About these data: all values are estimated by a machine-learned model of the named method and are neither calculated nor measured. Some random noise has been added.

Modelling the Ru_i defect at the boundary between Si(111) and a film of LaH2 (remark: an idealized interface) with ML-estimated r2SCAN, one finds that the segregation energy (minimum dopant energy over interface sites minus its energy within the semiconductor) is -0.9 eV.
For Al on a host lattice site located at the SiGe(110)/NiGe boundary (remark: an idealized interface), ML-estimated r2SCAN gives the dopant segregation energy (positive if the dopant prefers the semiconductor interior to every interface site) as -1.0 eV.
Method: ML-estimated r2SCAN; property: dopant segregation energy; structure: the CaBi2 (relaxed from COD 7226121)/SiGe(001) heterointerface hosting an interstitial H atom (remark: an idealized interface); value: -1.1 eV.
For the bulk-to-interface segregation energy of a single Cu interstitial at the Si(001) face beneath a layer of ScRh (remark: an idealized interface), ML-estimated r2SCAN yields -1.45 eV.
For the solute segregation energy (energy with the dopant at its preferred interface site less that with it in the semiconductor) for amorphous ZrO1.71N0.19 on SiGe3(001) with a single S interstitial at the interface (remark: an idealized interface; a learned potential made the glass), the ML-estimated r2SCAN value is -1.69 eV.
Note that the ML-estimated r2SCAN dopant segregation energy (positive if the dopant prefers the semiconductor interior to every interface site) for the Se_Si substitutional defect at the interface between Nb (bcc) and Si(110) (remark: an idealized interface) is -2.2 eV.
The table lists the ML-estimated r2SCAN solute segregation energy (energy with the dopant at its preferred interface site less that with it in the semiconductor) for Hf at an interstitial site at the amorphous Hf0.7Al0.3O1.59N0.18/SiGe(001) interface (remark: an idealized interface; a learned potential made the glass) as -4.70 eV.
Property: interfacial segregation energy (energy at the preferred interface site, taking the semiconductor interior as zero); system: interstitial Fe sitting between the IrGa film and the Si(110) surface (remark: an idealized interface); ML-estimated r2SCAN value: -2.2 eV.
ML-estimated r2SCAN puts the segregation energy (negative when the best interface site is more stable than a site inside the semiconductor) for Zn at a site normally held by Si at the boundary between Si(111) and a film of Ga (remark: an idealized interface) at -0.4 eV.
What does ML-estimated r2SCAN give for the segregation energy (energy change on moving the dopant from inside the semiconductor to its most stable interface site) of substitutional C at the plane of contact between Lu3Si5 and Ge(111) (remark: an idealized interface)? -1.9 eV.
The segregation energy (energy change on moving the dopant from inside the semiconductor to its most stable interface site) obtained with ML-estimated r2SCAN for an extra Mo atom between lattice sites at the Si(111) face beneath a layer of HfN (remark: an idealized interface) is about -1.0 eV.
Result for B substituting for Si in the interfacial region of amorphous Y2O3/Si(001) (remark: an idealized interface; a learned potential made the glass), ML-estimated r2SCAN level, segregation energy per dopant atom: -0.9 eV.
In ML-estimated r2SCAN, the dopant segregation energy (positive if the dopant prefers the semiconductor interior to every interface site) associated with In on a host lattice site at the interface between PdSi and SiGe(110) (remark: an idealized interface) is -1.1 eV.
[ML-estimated r2SCAN] The dopant segregation energy for an interstitial Nb atom located at the Si(110)/Ni2Ga3 boundary (remark: an idealized interface) is -2.08 eV.
[ML-estimated r2SCAN] The interfacial segregation energy (energy at the preferred interface site, taking the semiconductor interior as zero) for the Na interstitial in the interfacial region of NiSb/Si(001) (remark: an idealized interface) is about -1.69 eV.
